Estimated by a model fitted to DFT

Compound; Space group; Case; Functional; Complex binding energy for neutral pair from neutral constituents (positive means attraction) [eV]
polar orthorhombic HfO2; Pca2_1; lithium–aluminum complex (Li_{i}–Al_{Hf}); estimated HSE; 5.53